{"compound": "trigonal KHgSbBr6", "space_group": "P312, #149", "system": "temperature: 300", "method": "ML-r2SCAN+rVV10", "direction-averaged phonon thermal conductivity of the isotopically pure crystal at 300 K from the Boltzmann transport equation with r2SCAN [W m-1 K-1]": 0.33}
{"compound": "orthorhombic RbAgCO3", "space_group": "Ibca, #73", "system": "absolute temperature 300 K", "method": "ML-r²SCAN", "κ_L (isotopically pure) [W m-1 K-1]": 1.13}
{"compound": "orthorhombic RbLaLu2MgSe3S3", "space_group": "Cmcm, #63", "method": "ML-r2SCAN+rVV10", "direction-averaged phonon thermal conductivity of the isotopically pure crystal at 300 K from the Boltzmann transport equation with r2SCAN [W m-1 K-1]": 2.30}
{"compound": "cubic LiB5O8", "space_group": "F-43m, #216", "method": "ML-r²SCAN", "direction-averaged phonon thermal conductivity of the isotopically pure crystal at 300 K from the Boltzmann transport equation with r2SCAN [W m-1 K-1]": 17.2}
{"compound": "monoclinic Cs3ErTe3", "space_group": "C2/m, #12", "system": "temperature: 300", "method": "ML-r²SCAN", "direction-averaged phonon thermal conductivity of the isotopically pure crystal at 300 K from the Boltzmann transport equation with r2SCAN [W m-1 K-1]": 0.302}
{"compound": "triclinic Cs2Li2SiO4", "space_group": "P-1, #2", "system": "absolute temperature 300 K", "method": "ML-r²SCAN", "κ_L (isotopically pure) [W m-1 K-1]": 1.11}
{"compound": "tetragonal CuAlGeTe4", "space_group": "I-4, #82", "method": "ML-r²SCAN", "direction-averaged phonon thermal conductivity of the isotopically pure crystal at 300 K from the Boltzmann transport equation with r2SCAN [W m-1 K-1]": 5.2}
{"compound": "hexagonal Er3BeYS7", "space_group": "P63, #173", "system": "absolute temperature 300 K", "method": "ML-r²SCAN", "κ_L (isotopically pure) [W m-1 K-1]": 1.75}